Compound	Symmetry	Theory	Theoretical maximum power conversion efficiency of a 0.5 μm thick solar cell from direct absorption [%]
Ra2PaBiO6	Fm-3m	ML-r2SCAN shifted to the HSE06 gap	0.0
ScP2S6	P-31c	ML-r2SCAN+rVV10 shifted to the HSE06 gap	14.8